Predictions of a model fitted to DFT for real and hypothetical materials

ML-r2SCAN+D3 gives Ge₀.₆₉Si₀.₀₇Se₀.₂₄ glass (remark: a learned potential made the glass) an estimated band gap (tail states excluded) of 1.3 eV.
ML-HSE06 hybrid DFT predicts that silicon strontium oxynitride glass (Sr/(Si+Sr) = 0.28, N/(N+O) = 0.21) (remark: a learned potential made the glass) has an estimated E_gap (incl. tail states) of 4.4 eV.